Estimated by a model fitted to DFT

Compound & Symmetry & Case & Functional & Remark & Result \\
\hline
beta-SiC & - & complex of substitutional hafnium on the carbon sublattice and substitutional lanthanum on the silicon sublattice & ML-predicted HSE06 & - & association energy for Hf_C(+2) + La_Si(+1) → Hf_C–La_Si(+3) 1.67 eV \\
hexagonal GaN & - & Ca on Ga's site next to interstitial C & ML-estimated HSE06 & - & binding energy (positive if they attract) (Fermi level at the valence band's top) 1.1 eV \\
β-Ga2O3 & - & silicon on the gallium site paired with tungsten at a gallium site & ML-HSE06 & - & charge-conserving binding energy for Si_Ga(+1) + W_Ga(+2) → Si_Ga–W_Ga(+3) -0.6 eV \\
monoclinic HfO2 & - & complex of substitutional F on the O sublattice and substitutional Li on the Hf sublattice & surrogate HSE06 & - & binding energy for all-neutral constituents 5.34 eV \\
wurtzite ZnO & - & N at an interstitial site as a nearest neighbour of the C_Zn substitutional defect & ML-HSE06 & shallow levels aren't counted & +2/+1 ionization level above the VBM 0.37 eV \\
cubic Y2O3 & - & Sr_Y-Zn_Y pair & ML-estimated HSE06 & - & binding energy (positive if they attract) (Sr_Y(-1) + Zn_Y(-1) → Sr_Y–Zn_Y(-2)) 0.02 eV \\
bixbyite In2O3 & - & Si_In-Mn_i complex & ML-estimated HSE06 & - & complex binding energy with E_F at the conduction band's bottom 0.68 eV \\
wurtzite AlN & - & S_N-Sn_Al pair & ML-estimated HSE06 & - & energy gain upon S_N(+1) + Sn_Al(+1) → S_N–Sn_Al(+2) -0.8 eV \\
Si3N4 & P63/m & C migration by the vacancy mechanism, β-phase, on N's site, paired with a vacancy of N, charge +2 & ML-HSE06 & - & migration barrier 4 eV \\
diamond (C) & - & B atom occupying a C site paired with a Co_i interstitial & surrogate HSE06 & - & binding energy (positive if they attract) (B_C(-1) + Co_i(0) → B_C–Co_i(-1)) 0.29 eV \\
HfZrO4 & Pc & one Mg atom in place of a host Zr atom next to substitutional Ge on the Zr site, an ordered alloy & ML-predicted HSE06 & - & binding energy of the complex formed via Ge_Zr(0) + Mg_Zr(0) → Ge_Zr–Mg_Zr(0) 0.89 eV \\
ZrN & - & Na_Zr with a neighbouring V_Zr, rock-salt & surrogate r2SCAN & - & kinetic barrier to long-range diffusion 3.47 eV \\
MgO & Fm-3m & diffusing Ar interstitials, q = -2, rock-salt & surrogate HSE06 & - & diffusion barrier 1.27 eV \\
SnO2 & - & +1 state of mobile interstitial Ta, rutile & surrogate r2SCAN & - & migration energy 1.65 eV \\
rutile TiO2 & - & interstitial C atom directly beside Ga on the Ti sublattice & estimated HSE06 & shallow levels aren't counted & ε(+4/+3) − E_V 0.07 eV \\
tetragonal SrTiO3 & I4/mcm & nearest-neighbor pair of Nb at a Ti site and a Fe atom occupying a Ti site & ML-predicted HSE06 & shallow levels aren't counted & transition level above valence band (+1/0) 0.84 eV \\
2H-WSe2 & - & Ti occupying one W site next to Ga substituting for Se & surrogate HSE06 & - & binding energy with pair and constituents neutral 0.67 eV \\
hafnon, HfSiO4 & - & complex of Al replacing a Hf atom and Cd substituting for Si & surrogate HSE06 & shallow levels aren't counted & 0/-1 charge-state transition energy above the VBM 0.99 eV \\
alpha-quartz GeO2 & P3121 & nearest-neighbor pair of interstitial Cl and a vacancy on the O site & surrogate HSE06 & - & binding energy (positive if they attract) (v_O(0) + Cl_i(-1) → v_O–Cl_i(-1)) 0.81 eV \\
m-ZrO2 & - & Al occupying one Zr site and the O_i defect side by side & ML-predicted HSE06 & shallow levels aren't counted & 0/-1 thermodynamic level (from VBM) 1.52 eV \\
wurtzite BeO & - & complex of a phosphorus atom occupying an oxygen site and a Zr_Be substitution & estimated HSE06 & shallow levels aren't counted & transition level below conduction band (-1/-3) 0.43 eV \\
CuAu-I ordered InGaAs2 & P-4m2 & one Al atom in place of a host Ga atom as a nearest neighbour of Sb occupying one Ga site, an ordered alloy & ML-HSE06 & - & binding energy (positive if they attract) (Fermi level at mid-gap) -0.04 eV \\
rhombohedral LaAlO3 & R-3c & Fe_La-Fe_La complex & ML-estimated HSE06 & - & binding energy of the complex formed via Fe_La(+1) + Fe_La(+2) → Fe_La–Fe_La(+3) 0.1 eV \\
bulk 2H-molybdenum(IV) sulfide & - & interstitial vanadium diffusion, q = +1 & ML-estimated r²SCAN & - & migration barrier 1.18 eV \\
zinc-blende BN & - & Sr occupying one B site and substitutional C on the N site side by side & ML-HSE06 & shallow levels aren't counted & +2/+1 ionization level above the VBM 0.62 eV \\
c-Si & - & interstitial Cr immediately neighbouring Te occupying one Si site & estimated HSE06 & shallow levels aren't counted & +2/+1 level, VBM-referenced 0.47 eV \\
2H-WS2 & P63/mmc & La at a site normally held by W in the first coordination shell of substitutional Mo on the W site & ML-estimated HSE06 & - & binding energy with pair and constituents neutral 0.03 eV \\
bixbyite Sc2O3 & - & nearest-neighbor pair of an extra, interstitial Cl atom and Zn substituting for Sc & estimated HSE06 & shallow levels aren't counted & distance of the 0/-1 level below the conduction band 2.35 eV \\
alpha-quartz SiO2 & P3221 & complex of B at a site normally held by Si and the As-on-Si substitution at nearest-neighbour separation & ML-estimated HSE06 & - & reaction energy gain for As_Si(+1) + B_Si(0) → As_Si–B_Si(+1) 0.28 eV \\
fluorite CaF2 & - & complex of an indium atom occupying a calcium site and tantalum in place of one calcium atom & surrogate HSE06 & shallow levels aren't counted & transition level above valence band (-1/-2) 8.67 eV \\
α-SnO & - & V_Sn defect as a nearest neighbour of the As-on-O substitution & ML-predicted HSE06 & shallow levels aren't counted & -1/-2 thermodynamic level (from VBM) 0.52 eV \\
zinc-blende InP & - & V_In defect immediately neighbouring substitutional Zr on the In site & surrogate HSE06 & shallow levels aren't counted & transition level above valence band (0/-1) 0.39 eV \\